Wherever a method is named below, the value is a machine-learned estimate of what it would give, not a calculation or measurement. Some random noise has been added.

Using ML-r²SCAN, we find that the segregation energy (final minus initial energy as the dopant leaves the semiconductor interior for the best interface site) for a substitutional Te atom in the interfacial region of ScRu (relaxed from COD 1523180)/Si (001) (remark: an idealized interface) is -1.6 eV.
Entry for an extra Ag atom between lattice sites at the interface between Er (hcp) and Si (001) (remark: an idealized interface): ML-r²SCAN segregation energy = about -3.2 eV.
For Bi (0001) on HfSi2 (111) (C49 structure) with C impurities at 7.9e14 cm⁻² trapped beneath the film (remark: not checked against measurements), ML-r²SCAN gives the work of separation (relaxed separated slabs minus the joined interface, per unit area, with the impurity on its preferred side) as about 0.4 J/m^2.
In this work, the pairing energy (neutral pair from neutral constituents, positive means attraction) for the Re–Hf complex (Re_{Si}–Hf_{Si}) in Si at the ML-HSE level is 1.75 eV.
For the Ta (110)/Ni2Si (100) (Co2Si structure) interface after the addition of 2.6 H atoms per square nanometre (remark: this method has passed no lab check, and failed one on pairs that react), the ML-r2SCAN+rVV10 separation energy per unit area (after relaxation, impurity kept on the side that minimizes the energy) is about 4.3 J/m^2.
When a Na substitutional next to a Li substitutional (Na_Si–Li_Si) in silicon-I is treated with ML-HSE, the association energy (neutral pair from neutral constituents, energy released on pairing) is about 2.5 eV.
